Please note that all values here are machine-learned estimates of the indicated method's results, not actual calculations or measurements. Some random noise has been added.

The value we adopt for the surrogate HSE06 pairwise binding energy of the vanadium interstitial next to interstitial Cu in bulk 2H-MoS2 (remark: all defects neutral) is about 0.4 eV.
This section concerns the O vacancy adjacent to substitutional Si on the O site in GeO2 (P42/mnm), whose pair dissociation energy (energy needed to split the neutral pair into isolated neutral defects) in surrogate HSE06 is 1.00 eV.
For the binding energy (separated minus paired, all defects neutral) for a defect pair in zinc-blende CdTe with B occupying one Cd site next to an extra Zn atom between lattice sites, the surrogate HSE06 value is about 1.14 eV.
For an interstitial Na atom with Na at an interstitial site as its nearest neighbour in AlAs (F-43m), the binding energy (neutral pair relative to its separate neutral parts, positive if bound) expected from surrogate HSE06 is about 1.0 eV.
Result for the first-neighbour pair formed by vanadium at a site normally held by C and one As atom in place of a host C atom in diamond, surrogate HSE06 level, neutral-pair binding energy: about 1.7 eV.
The value we adopt for the surrogate HSE06 binding energy (neutral pair relative to its separate neutral parts, positive if bound) of the nearest-neighbour pair of a vacancy on the Cd sublattice and substitutional Nb on the Cd site in zinc-blende CdTe is about 2.1 eV.
In surrogate HSE06, the binding energy (separated minus paired, all defects neutral) associated with a defect pair in zinc-blende GaP with O at a site normally held by P next to In occupying one Ga site is 1.0 eV.
Modelling the nearest-neighbour pair of Se occupying one As site and an interstitial C atom in BAs (F-43m) with surrogate HSE06, one finds that the pair dissociation energy (energy needed to split the neutral pair into isolated neutral defects) is 0.89 eV.
Question: For a single Re atom replacing Sn immediately neighbouring substitutional Cr on the Sn site in litharge-type SnO, what is the defect binding energy (pair and separate parts all uncharged, positive means bound) in surrogate HSE06? Answer: 1.24 eV.
Property: pair binding energy (energy of the isolated neutral defects minus that of the neutral pair); system: the nearest-neighbour configuration of Pd occupying one B site and an empty B lattice site in zinc-blende BAs; surrogate HSE06 value: 2.7 eV.
We report the surrogate HSE06 pair stabilization energy (energy saved by combining two neutral defects into a neutral complex) for the nearest-neighbour configuration of a vacancy on the O sublattice and one Ba atom in place of a host Hf atom in Hf0.5Zr0.5O2 in hafnia's polar orthorhombic form, with Hf and Zr in alternate (001) planes as 6.7 eV.
The predicted pair binding energy for Mn occupying one Si site and interstitial Ta side by side in zircon, ZrSiO4 (remark: all defects neutral), using surrogate HSE06, is about 6.7 eV.
In this work, the pair dissociation energy (energy needed to split the neutral pair into isolated neutral defects) for a vacancy left by a missing In atom adjacent to Ta occupying one In site in bixbyite In2O3 at the surrogate HSE06 level is 3.7 eV.
This section concerns the nearest-neighbour configuration of the Ta_i defect and one Nb atom in an interstitial position in SnO2 (P42/mnm), whose binding energy (separated minus paired, all defects neutral) in surrogate HSE06 is about 0.04 eV.
We consider As occupying one C site immediately neighbouring one In atom in place of a host Si atom in SiC (P63mc) (remark: all defects neutral), for which the surrogate HSE06 defect-defect binding energy is about 2.2 eV.
If surrogate HSE06 is used for a defect pair in wurtzite GaN with Fe at an interstitial site next to Sn occupying one Ga site, the resulting pair binding strength (energy by which the neutral pair lies below its separate neutral constituents) is 0.6 eV.
Checked the surrogate HSE06 complex binding energy (sum of the two neutral formation energies minus that of the neutral pair) for the first-neighbour pair formed by substitutional Bi on the N site and the Sb-on-Si substitution in β-Si3N4 and got 1.8 eV.
If you need the binding energy (separated minus paired, all defects neutral) for the nearest-neighbour configuration of Zn at an interstitial site and an interstitial vanadium atom in rutile TiO2, surrogate HSE06 gives -0.7 eV.
